Estimates for ideal, clean interfaces

[estimated r2SCAN+rVV10] film of Nb2GaC(0001) on InS(010) (remark: this method failed a lab check: work of separation): work of separation = 3.8 J m⁻²
[estimated r2SCAN+rVV10] R-3m CuInO2(01-12) on R-3m BaTiF6(11-20): work of separation = 0.7 J m⁻²
[estimated r2SCAN+rVV10] film of LaSe(100) on In(110): work of separation = 1.1 J m⁻²
[estimated r2SCAN+rVV10] film of VH2(110) on Hf(0001): work of separation = 3.6 J m⁻²
[estimated r2SCAN+rVV10] film of PtGeSe(010) on CuRhO2(01-12): work of separation = 1.3 J m⁻²
[estimated r2SCAN+rVV10] C2221 Y3TaO7(010) on Pbca HfO2(010): work of separation = 2.1 J m⁻²
[estimated r2SCAN+rVV10] Ni2Si(210) with an Al(111) overlayer (remark: this method has passed no lab check, and failed one on pairs that react): work of separation = 3 J m⁻²
[estimated r2SCAN+rVV10] film of ThGe(100) on ThRh3(100): work of separation = 5.3 J m⁻²
[estimated r2SCAN+rVV10] film of TiAl(001) on Ce2N2Se(01-11) (remark: this method failed a lab check: work of separation): work of separation = 2.9 J m⁻²
[estimated r2SCAN+rVV10] Pt3Sn(111) on V2O5(001) (shcherbinaite structure) (remark: this method failed a lab check: a work of adhesion's change between two substrates): work of separation = 0.8 J m⁻²
[estimated r2SCAN+rVV10] film of MgAl2O4(110) on BaZrO3(110): work of separation = 2.8 J m⁻²
[estimated r2SCAN+rVV10] film of ZrRu(111) on GaAs(111)B (remark: this method failed a lab check: work of separation): work of separation = 3.3 J m⁻²
[estimated r2SCAN+rVV10] film of Rh2P(100) on SrRuO3(010): work of separation = 3.5 J m⁻²
[estimated r2SCAN+rVV10] film of Mo5Ge3(100) on SiO2(001) [I-42d] (remark: this method failed a lab check: work of separation): work of separation = 2 J m⁻²
[estimated r2SCAN+rVV10] P63/mmc La(0001) on Pnma SrCO3(100) (remark: this method failed a lab check: work of separation): work of separation = 1 J m⁻²
[estimated r2SCAN+rVV10] Pm-3m YbPd(110) on C2/m In2Si2O7(110) (remark: this method failed a lab check: work of separation): work of separation = 2 J m⁻²
[estimated r2SCAN+rVV10] film of CoPt(100) on W2B(211): work of separation = 5.4 J m⁻²
[estimated r2SCAN+rVV10] film of LaNbO4(22-1) on Bi4O7(010): work of separation = 1 J m⁻²
[estimated r2SCAN+rVV10] film of BaNbO3(100) on V3Sn(110): work of separation = 3.9 J m⁻²
[estimated r2SCAN+rVV10] film of LuIr2(100) on K(110): work of separation = 1.4 J m⁻²
[estimated r2SCAN+rVV10] film of tetragonal BaTiO3(100) on ZnAl2Se4(001): work of separation = 1.5 J m⁻²
[estimated r2SCAN+rVV10] film of Sn(100) on CaNb2O6(100) (remark: this method failed a lab check: work of separation): work of separation = 0.3 J m⁻²
[estimated r2SCAN+rVV10] film of Ni(110) on InP(100) (remark: this method failed a lab check: work of separation): work of separation = 3.1 J m⁻²
[estimated r2SCAN+rVV10] film of HfTe2(0001) on Sc5Si3(0001): work of separation = 1.5 J m⁻²